Surrogate-model predictions for real and hypothetical materials:

| formula | symmetry | theory | bulk modulus [GPa] |
|---|---|---|---|
| Mg₁₈Ga₁₀Ag₃Rh₅ | Cmc2₁, orthorhombic | ML-r2SCAN meta-GGA | 75 |
| CeMgZrTi₂C₃ | P4/mmm, tetragonal | ML-r2SCAN meta-GGA | 122 |
| La₂Rh₂AuSb₃ | Amm2, orthorhombic | ML-r2SCAN meta-GGA | 101 |
| Ca2Ni3RhP4 | Fmmm | ML-r2SCAN meta-GGA | 127 |
| WRh₃Mo₂O₁₂ | Cm, monoclinic | ML-r2SCAN+U | 194 |
| Mg4TeSe3 | Pmm2 | ML-r2SCAN+rVV10 | 47 |
| LiSiAsTe | Pca21 | ML-r2SCAN meta-GGA | 37 |
| Zr₄PdCu₃ | Pmm2, orthorhombic | ML-r2SCAN meta-GGA | 128 |